Estimates for ideal, clean interfaces

We ran ML-predicted r2SCAN+rVV10 on Y(0001) on TiSi2(111) (C54 structure) (remark: this method has passed no lab check, and failed one on pairs that react) and found that its interfacial work of separation is 2.94 J m-2. When Ima2 Ba2In2O5(100) on Pm-3m BaSnO3(110) is calculated with ML-predicted r2SCAN+rVV10, the interfacial work of separation is 2.61 J m-2. We ran ML-predicted r2SCAN+rVV10 on HfH2(101)/ferroelectric orthorhombic HfO2(100) (remark: this method failed a lab check: work of separation) and found that its interfacial work of separation is 1.69 J m-2. We ran ML-predicted r2SCAN+rVV10 on RuO2(100)/TiIr3(110) and found that its interfacial work of separation is 3.37 J m-2. When BeTe(110)/InSe(0001) (P-6m2) is calculated with ML-predicted r2SCAN+rVV10, the interfacial work of separation is 0.17 J m-2. When P-3m1 Ni2In3(10-10) on I41/amd Mo2N(001) is calculated with ML-predicted r2SCAN+rVV10, the interfacial work of separation is 2.55 J m-2. We ran ML-predicted r2SCAN+rVV10 on PtSe2(0001)/Er(0001) and found that its interfacial work of separation is 2.84 J m-2. When YRh2(100)/ZrRu(100) is calculated with ML-predicted r2SCAN+rVV10, the interfacial work of separation is 4.42 J m-2. We ran ML-predicted r2SCAN+rVV10 on TiGa3(112)/CaO2(001) (remark: this method failed a lab check: work of separation) and found that its interfacial work of separation is 4.7 J m-2. When Mo2B(001)/Zr3Te(110) is calculated with ML-predicted r2SCAN+rVV10, the interfacial work of separation is 4.53 J m-2. We ran ML-predicted r2SCAN+rVV10 on Zr2InN(10-10)/NdCuS2(001) (remark: this method failed a lab check: work of separation) and found that its interfacial work of separation is 1.24 J m-2. When LaFeO3(110)/AgScO2(0001) is calculated with ML-predicted r2SCAN+rVV10, the interfacial work of separation is 1.81 J m-2.